Learned estimates of DFT results for known or invented materials (not calculations)

With ML-DFT (r2SCAN), we obtain for KCu3Sn2O6 in C2/m, #12 a Debye velocity of 3.0 km s⁻¹. Calculations on ZrCa2Al2 in P1 with ML-DFT (r2SCAN) yield a Debye velocity of 3.4 km s⁻¹. With ML-DFT (r2SCAN), we obtain for Ba19Mg2Rh7Au9 in R3m, #160 a Debye velocity of 1.4 km s⁻¹. With ML-r2SCAN+rVV10, we obtain for C13H14F2N2Zn in P21/m, #11 a Debye velocity of 2.0 km s⁻¹. Calculations on Y2IrCu in Fm-3m, #225 with ML-DFT (r2SCAN) yield a Debye velocity of 2.4 km s⁻¹. Calculations on CuBi3Te2S2 in Pmn21, #31 with ML-r2SCAN+rVV10 yield a Debye velocity of 1.7 km s⁻¹. With ML-DFT (r2SCAN), we obtain for Zr2Si in P4/nmm, #129 a Debye velocity of 3.8 km s⁻¹. Calculations on FeSnB2S in P-3m1 with ML-DFT (r2SCAN) yield a Debye velocity of 3.3 km s⁻¹. Calculations on Zn2SnS3F2 in Pnma, #62 with ML-DFT (r2SCAN) yield a Debye velocity of 2.5 km s⁻¹. With ML-r2SCAN+rVV10, we obtain for ordered HoBiTe1.5SeS0.5 in P4/nmm, #129 a Debye velocity of 2.1 km s⁻¹. Calculations on MgPt2W5 in Immm, #71 with ML-DFT (r2SCAN) yield a Debye velocity of 2.9 km s⁻¹. With ML-DFT (r2SCAN), we obtain for NiZnGeO4 in Imma, #74 a Debye velocity of 4.1 km s⁻¹. Calculations on Be2OS in I-42d, #122 with ML-DFT (r2SCAN) yield a Debye velocity of 6.6 km s⁻¹. With ML-DFT (r2SCAN), we obtain for Ti3Pt2Zn in P4/mmm a Debye velocity of 3.0 km s⁻¹. Calculations on C5H12BrNO in P21/m, #11 with ML-DFT (r2SCAN) yield a Debye velocity of 2.0 km s⁻¹. With ML-r2SCAN+U, we obtain for SrMgCoF7 in Pnma, #62 a Debye velocity of 3.1 km s⁻¹. With ML-DFT (r2SCAN), we obtain for CoNi5Pt6 in Immm, #71 a Debye velocity of 2.8 km s⁻¹. With ML-DFT (r2SCAN), we obtain for CaY10Al2 in Fmmm a Debye velocity of 2.7 km s⁻¹. With ML-r2SCAN+rVV10, we obtain for C14H12N2NiO2 in P21/c, #14 a Debye velocity of 2.4 km s⁻¹. With ML-DFT (r2SCAN), we obtain for Y3PdAu2 in P4/mmm a Debye velocity of 2.1 km s⁻¹. Calculations on Sc5GeTe5 in C2/m, #12 with ML-DFT (r2SCAN) yield a Debye velocity of 3.0 km s⁻¹. With ML-DFT (r2SCAN), we obtain for CrCoAs in F-43m, #216 a Debye velocity of 3.4 km s⁻¹. With ML-DFT (r2SCAN), we obtain for SrNi3Ge in P4/nmm, #129 a Debye velocity of 2.8 km s⁻¹. With ML-DFT (r2SCAN), we obtain for La6PdZn in I4/mmm, #139 a Debye velocity of 1.8 km s⁻¹. Calculations on Y8Ge3Te4S in R-3m with ML-r2SCAN+rVV10 yield a Debye velocity of 3.2 km s⁻¹. Calculations on Po2GaBiSb in Pmmn, #59 with ML-r2SCAN+rVV10 yield a Debye velocity of 1.5 km s⁻¹. With ML-DFT (r2SCAN), we obtain for Ca3ZnGaNi in P4/mmm a Debye velocity of 2.8 km s⁻¹. Calculations on Ba2Sr2ZnNi3 in Pmm2, #25 with ML-DFT (r2SCAN) yield a Debye velocity of 1.7 km s⁻¹. With ML-DFT (r2SCAN), we obtain for Al2MnRh5Si2 in P4/mbm, #127 a Debye velocity of 3.7 km s⁻¹. Calculations on SrAlSi5O2N7 in P1, #1 with ML-DFT (r2SCAN) yield a Debye velocity of 5.3 km s⁻¹. With ML-r2SCAN+rVV10, we obtain for C8H7CdNO5 in P-1, #2 a Debye velocity of 2.2 km s⁻¹. Calculations on PbTi4S8 in R-3m, #166 with ML-DFT (r2SCAN) yield a Debye velocity of 3.2 km s⁻¹.